Estimates for ideal, clean interfaces

Formula & Functional & Remark & Ideal work of separation [J/m^2] \\
\hline
β′-TaRu(110) on a monoclinic lanthanum vanadate (010) substrate & ML-r2SCAN+rVV10 & this method failed a lab check: work of separation & 1.98 \\
tetragonal Cr$_5$B$_3$(001) on an orthorhombic perovskite sodium magnesium fluoride (101) substrate & ML-r2SCAN+rVV10 & this method failed a lab check: work of separation & 1.71 \\